Estimated by a model fitted to DFT

We ran ML-predicted r2SCAN+rVV10 on P-3m1 Ta2C(10-10) on R-3 MnTiO3(10-14) (remark: this method failed a lab check: work of separation) and found that its work of separation is 2.6 J/m².

When orthorhombic Zr₃AlN(001)/tetragonal Ba₃SiO₅(110) is calculated with ML-predicted r2SCAN+rVV10 (remark: this method failed a lab check: work of separation), the work of separation is 1.9 J/m².

We ran ML-predicted r2SCAN+rVV10 on orthorhombic Zr₂Se(110)/tetragonal ZrO₂(100) (remark: this method failed a lab check: work of separation) and found that its work of separation is 2.3 J/m².

We ran ML-predicted r2SCAN+rVV10 on CoAl(110) on top of N-ended antiperovskite-structured Ti₃AlN(001) (remark: this method has passed no lab check, and failed one on pairs that react) and found that its work of separation is 3.2 J/m².

When rhombohedral RbHoO₂(101̄4)/trigonal MgCl₂(0001) is calculated with ML-predicted r2SCAN+rVV10, the work of separation is 0.3 J/m².

We ran ML-predicted r2SCAN+rVV10 on cubic NbO(100)/hexagonal NbGe₂(0001) and found that its work of separation is 3.7 J/m².

We ran ML-predicted r2SCAN+rVV10 on orthorhombic Nb₃B₄(001)/cubic GaSb(110) (remark: this method failed a lab check: work of separation) and found that its work of separation is 2.8 J/m².

When Pm-3m HfIr3(111) on R-3 NaBiO3(0001) is calculated with ML-predicted r2SCAN+rVV10 (remark: this method failed a lab check: work of separation), the work of separation is 3.8 J/m².

We ran ML-predicted r2SCAN+rVV10 on cubic Au(100)/tetragonal ZrS(001) and found that its work of separation is 1.1 J/m².

When Pnma LaFeO3(100) on Fd-3m ZnAl2O4(110) is calculated with ML-predicted r2SCAN+rVV10, the work of separation is 3.1 J/m².

We ran ML-predicted r2SCAN+rVV10 on cubic Pd(111)/cubic Au(110) and found that its work of separation is 2.9 J/m².

We ran ML-predicted r2SCAN+rVV10 on hexagonal WS₂(0001)/SiC(111)B (F4̄3m) and found that its work of separation is 0.6 J/m².

When monoclinic Ta₂O₅(100)/rhombohedral CaPdF₆(011̄2) is calculated with ML-predicted r2SCAN+rVV10, the work of separation is 1 J/m².

When monoclinic Ni₅Ge₃(100)/tetragonal AgGaTe₂(101) is calculated with ML-predicted r2SCAN+rVV10 (remark: this method failed a lab check: work of separation), the work of separation is 1.8 J/m².

We ran ML-predicted r2SCAN+rVV10 on cubic TiW(100) [bcc (100)]/tetragonal LaSF(001) (remark: this method failed a lab check: work of separation) and found that its work of separation is 1.7 J/m².

We ran ML-predicted r2SCAN+rVV10 on cubic C(110)/cubic RbBr(110) and found that its work of separation is 0.4 J/m².

We ran ML-predicted r2SCAN+rVV10 on Fd-3m Si(110) on P4/nmm NdSF(001) and found that its work of separation is 1.1 J/m².

We ran ML-predicted r2SCAN+rVV10 on orthorhombic Zr₂Se(100)/cubic Fe(111) and found that its work of separation is 2.7 J/m².

When cubic LaPt₂(110)/orthorhombic CaTiO₃(100) is calculated with ML-predicted r2SCAN+rVV10 (remark: this method failed a lab check: work of separation), the work of separation is 1.8 J/m².

We ran ML-predicted r2SCAN+rVV10 on cubic PbSe(100)/cubic PbS(111) and found that its work of separation is 0.3 J/m².

We ran ML-predicted r2SCAN+rVV10 on Pmmn Cu3Sn(021) on I4/mmm Pa(110) and found that its work of separation is 3.1 J/m².

We ran ML-predicted r2SCAN+rVV10 on Fm-3m ZrN(100) on P63/mmc Ti2InN(0001) and found that its work of separation is 2.6 J/m².

When cubic TiRu(110)/tetragonal FePd(001) is calculated with ML-predicted r2SCAN+rVV10, the work of separation is 4.7 J/m².

We ran ML-predicted r2SCAN+rVV10 on cubic FeNi₃(100)/cubic TiW(100) [bcc (100)] and found that its work of separation is 4.8 J/m².

We ran ML-predicted r2SCAN+rVV10 on orthorhombic Ru₅Si₃(010)/cubic SiC₂N₄(110) (remark: this method failed a lab check: work of separation) and found that its work of separation is 0.9 J/m².

When cubic K(110)/monoclinic Sr₂B₂O₅(101) is calculated with ML-predicted r2SCAN+rVV10 (remark: this method failed a lab check: work of separation), the work of separation is 0.5 J/m².

We ran ML-predicted r2SCAN+rVV10 on tetragonal AuI(001)/cubic PbSe(100) and found that its work of separation is 0.3 J/m².

We ran ML-predicted r2SCAN+rVV10 on Ce(001) on top of N-ended TaN(0001) (tungsten carbide type) (remark: this method has passed no lab check, and failed one on pairs that react) and found that its work of separation is 5.7 J/m².

When Ir(001) on top of calcium hexaboride-structured YB₆(111) is calculated with ML-predicted r2SCAN+rVV10 (remark: this method has passed no lab check, and failed one on pairs that react), the work of separation is 3.9 J/m².

We ran ML-predicted r2SCAN+rVV10 on orthorhombic CaAg(010)/orthorhombic Sb₂Se₃(100) (remark: this method failed a lab check: work of separation) and found that its work of separation is 1.5 J/m².

When tetragonal ZnSnSb₂(110)/rhombohedral RbHoSe₂(101̄4) is calculated with ML-predicted r2SCAN+rVV10, the work of separation is 0.4 J/m².

When P6/mmm TaB2(10-12) on P4/nmm BaHCl(001) is calculated with ML-predicted r2SCAN+rVV10 (remark: this method failed a lab check: work of separation), the work of separation is 0.7 J/m².